{"compound": "glassy Ni-H (32 at.% H, balance Ni, 2.072 g/cc)", "method": "ML-r²SCAN+rVV10", "remark": "a learned potential made the glass", "Young's modulus (Y) [GPa]": 126}
{"compound": "glassy As-Ge-Sb (44 at.% Ge and 5 at.% Sb, balance As)", "method": "ML-r²SCAN+rVV10", "remark": "a learned potential made the glass", "Young's modulus (Y) [GPa]": 48.2}